Machine-learning estimates, not calculations

surrogate r²SCAN+rVV10 gives the AgScSe2(10-10) [P-3m1]/Ca3AsN(100) [Pnma] interface a work of separation of 0.8 J/m².